Values estimated by a neural network for materials that may not exist (not first-principles results).

Task: estimate the ML-r2SCAN with HSE06 band edges result for the ErZn12–SiGe(001) interface (remark: this method failed a lab check; 4f levels left out).
Answer: barrier height Φ_Bn 0.51 eV

Q: What does ML-r2SCAN with HSE06 band edges give for N incorporated on the O sublattice (N_O) in tetragonal lanthanum palladium oxide (La2Pd2O5) [P4_2/m, #84] (remark: further charges may be stable)?
A: The acceptor ionization energy (0/−1) is 1.61 eV.

Q: What does ML-HSE06 hybrid DFT give for orthorhombic calcium yttrium iron oxide (Ca2YFeO5) [Cmc2_1, #36]?
A: The predicted band gap E_g is 4.07 eV.

Q: What does ML-r2SCAN+rVV10 with HSE06 band edges give for cubic BaF2(111)/tetragonal HfO2(101)?
A: The valence band offset E_v(BaF2) − E_v(HfO2) is -2.25 eV.

Q: What does ML-r2SCAN+rVV10 give for the (116) surface of Ta5Ru3 [P4/mnc]?
A: The vacuum work function is 4.18 eV.

Task: estimate the ML-r2SCAN+rVV10 result for Y3IrSb4 [P-3m1].
Answer: formation energy per atom -0.98 eV/atom

Q: What does ML-r2SCAN with HSE06 band edges give for P incorporated on the S sublattice (P_S) in wurtz-stannite Ag2CdGeS4 (in the growth regime where the defect forms most readily) (remark: further charges may be stable)?
A: The formation energy ΔE_f with the Fermi level at the center of the bandgap is 1.26 eV.

Task: estimate the ML-r2SCAN meta-GGA result for orthorhombic copper manganese telluride (Cu2Mn3Te4) [Pbcn, #60].
Answer: m_e* 1.61 m0

Q: What does ML-HSE06 hybrid DFT give for triclinic strontium yttrium magnesium oxide (Sr2Y3MgO8) [P1, #1]?
A: The high-frequency dielectric constant ε_∞ is 3.65.

Q: What does ML-r2SCAN+rVV10 give for amorphous Si48Ca29Ti23 oxide (remark: a learned potential made the glass)?
A: The formation energy per atom (E_form) is -3.19 eV/atom.

Task: estimate the ML-HSE06 hybrid DFT result for trigonal YHfSbO6 [P312, #149].
Answer: static k value 14.8

Task: estimate the ML-r2SCAN meta-GGA result for the (104) surface of Sr4AgZn [P4/mmm].
Answer: vacuum work function 2.72 eV

Q: What does ML-evGW0 give for tetragonal ZnGeSb2 [I-42d, #122]?
A: The predicted band gap E_g is 0.57 eV.

Q: What does ML-r2SCAN meta-GGA give for monoclinic Hf2Mn2GeSiC [Cm, #8]?
A: The ω_p is 2.09 eV.

Task: estimate the ML-HSEsol result for cubic lanthanum carbide (La4C9) [I-43d, #220].
Answer: predicted band gap E_g 0.41 eV

Task: estimate the ML-HSE06+SOC result for the In0.25Ga0.75As0.3125Sb0.6875/Cd0.625Hg0.375Se heterojunction grown on InAs(001) (remark: this method failed a lab check).
Answer: conduction band offset E_c(Hg0.375Cd0.625Se) − E_c(In0.25Ga0.75As0.3125Sb0.6875) -0.60 eV